These calculated values have been blurred a little, so none is exact

wurtzite ZnO, Cu_Zn-S_O pair; approximate HSE06 (remark: Cu_Zn–S_O can rearrange into a lower defect; at or just beyond a band edge in HSE06); energy of the 0/-1 transition above the valence band top 2.44 eV
alpha-quartz SiO2 [P3221], nearest-neighbor pair of an extra, interstitial H atom and a F_i interstitial; approximate HSE06 (remark: F_i can rearrange into a lower defect); binding energy for F_i(0) + H_i(+1) → F_i–H_i(+1) 0.75 eV
diamond cubic Si, complex of substitutional aluminum on the silicon sublattice and selenium substituting for silicon; approximate HSE06; pair binding energy at total charge 0 1.35 eV
α-Al2O3, N on O's site next to interstitial Cu; approximate HSE06; binding energy of the pair in charge state +2 0.95 eV
4H-SiC, Sc_Si-C_i pair; approximate HSE06 (remark: Sc_Si–C_i(+3) can rearrange into a lower defect; Sc_Si–C_i(+3) may not be converged); complex binding energy, Sc_Si(0) + C_i(+2) + h⁺ → Sc_Si–C_i(+3) 1.04 eV
zinc-blende GaP, O_P substitution paired with a V_P vacancy; approximate HSE06 (remark: O_P–v_P(-2) can rearrange into a lower defect; O_P–v_P can rearrange into a lower defect; v_P(-3) can rearrange into a lower defect; v_P can rearrange into a lower defect; a lower state of v_P(-3) may be missing); complex binding energy with E_F at the conduction band's bottom 0.31 eV
InP [F-43m], Cl in interstitial configuration carrying total charge +1, zinc-blende; approximate r2SCAN; migration barrier (in all three dimensions) 0.93 eV
MgO [Fm-3m], complex of Ga substituting for Mg and Ti on the Mg site; approximate HSE06; association energy for Ga_Mg(+1) + Ti_Mg(+1) → Ga_Mg–Ti_Mg(+2) -0.15 eV